Estimated by a model fitted to DFT

formula; theory; remark; work of separation [J m-2]
film of orthorhombic FeB(110) on cubic ScAl₃(100); estimated r2SCAN+rVV10; -; 2.85
Ag(001)–Ti-terminated Ti₂AlN(0001) (211 MAX type) interface; estimated r2SCAN+rVV10; this method has passed no lab check, and failed one on pairs that react; 3.3
Pm-3m Mg3NF3(100) on F-43m CuI(110); estimated r2SCAN+rVV10; -; 0.65
film of CsCl-type YbPd(111) on orthorhombic RbO(001); estimated r2SCAN+rVV10; this method failed a lab check: work of separation; 0.4